Neural-network predictions for materials that may not exist (not calculations)

We ran ML-HSE06 + SOC on In0.4375Ga0.5625As/In0.5625Al0.4375As on GaAs0.875P0.125(110) (remark: this method failed a lab check) and found that its valence band discontinuity ΔEv (positive if higher in In0.4375Ga0.5625As) is 0.19 eV.
When the junction between AlxGa1−xAs (x = 0.75) and InxAl1−xAs (x = 0.25), (001) orientation, at the in-plane lattice constant of GaAs is calculated with ML-HSE06 + SOC (remark: this method failed a lab check), the conduction band discontinuity ΔEc (positive if higher in In0.25Al0.75As) is -0.07 eV.
We ran ML-r²SCAN on a film of Mn3Al on a-Al2O3, with 7 O/nm² at the interface (remark: a learned potential made the glass; this method failed a lab check) and found that its effective metal work function is 4.69 eV.
When Ta on Ge's site in Sm2GeO6 (P4332) is calculated with ML-HSE (remark: further charges may be stable; 4f levels left out), the (0/-) CTL above the VBM is 4.26 eV.
When orthorhombic Pa6Ti3Si10 (F222) is calculated with ML-r²SCAN, the incompressibility is 128 GPa.
When Si on Al's site in MgAl2S4 (R-3m) (in the growth that favours it most) is calculated with ML-r2SCAN+rVV10 with HSE06 band edges (remark: further charges may be stable), the energy of defect formation with the Fermi level at the gap centre is 0.82 eV.
When ClPSe3 in bilayer form is calculated with ML-r2SCAN+rVV10 (remark: this method failed a lab check), the work of separation is 0.218 J/m^2.
We ran ML-r²SCAN on monoclinic Sr3As2F (C2/c) and found that its formation energy is -2.01 eV atom⁻¹.
When a neutral O vacancy in SrW2O7 (P-1) (O-rich) is calculated with ML-HSE, the ΔEf is 4.26 eV.
When Mg5Ga10Ir3Pt6 (I4/m) is calculated with ML-r²SCAN, the plasma frequency is 3.83 eV.
We ran an ML model of a dielectric-dependent hybrid + SOC on the junction between PbTiO3 and PbGeO3, (001) orientation, at the in-plane lattice constant of NdGaO3 (remark: this method failed a lab check) and found that its valence band discontinuity ΔEv (positive if higher in PbTiO3) is 0.37 eV.
We ran ML-r²SCAN on the GaN(000-1)/La2Sn5 interface and found that its interfacial energy per unit area (γ_int) is 0.99 J/m^2.
We ran ML-r2SCAN+rVV10 on a-Bi19.8Y12.6Si9.7O37.6N20.3 (remark: a learned potential made the glass) and found that its formation energy per atom is -2.04 eV atom⁻¹.
When amorphous arsenic-selenium-sulfur (21 at.% As, 61 at.% Se and 18 at.% S) is calculated with ML-r²SCAN (remark: a learned potential made the glass), the static dielectric constant ε0 is 8.7.
When monoclinic ordered CaHf0.5Zr1.5Sb3 (C2/m) is calculated with ML-r²SCAN, the rigidity modulus is 40.1 GPa.
When Y and Be on each other's sites in RbYBe2F8 (C2/m) (charge: 0) is calculated with ML-r²SCAN, the formation energy of a close antisite pair is 2.91 eV.
When Ra2La3CrH12 (Fm-3m) is calculated with ML-r²SCAN, the predicted band gap Eg is 0.00 eV.
We ran ML-r²SCAN on orthorhombic Sr5Tm2Sn3Pt (Cmmm) and found that its incompressibility is 37.8 GPa.
We ran ML-r2SCAN+rVV10 on amorphous La64Nb20Si16 oxide (remark: a learned potential made the glass) and found that its density is 5.55 g/cm3.
We ran ML-r²SCAN on a-In16.8Sn11.6Zn11.6O60 (remark: a learned potential made the glass) and found that its static dielectric constant ε0 is 15.4.
When a F_O center in trigonal ordered Ge0.5Si0.5O2 (P3121) is calculated with ML-r2SCAN with HSE06 band edges (remark: further charges may be stable), the (+/0) CTL above the VBM is 4.32 eV.
We ran ML-HSE06 + SOC on the junction between InP and In0.25Al0.75As0.25Sb0.75, (001) orientation, at the in-plane lattice constant of In0.625Al0.375As (remark: this method failed a lab check) and found that its valence band discontinuity ΔEv (positive if higher in InP) is -0.81 eV.
We ran ML-r²SCAN on the a-SiO2/a-HfO2 heterostructure with a ternary oxide interlayer of 75 cation% Ag and 25 cation% P (remark: a learned potential made the glass; this method failed a lab check; the HfO2 is largely crystalline) and found that its gate threshold voltage shift is -0.903 V.
We ran ML-r²SCAN on the (11-21) surface of Zr5In (P-62m) and found that its vacuum work function is 3.79 eV.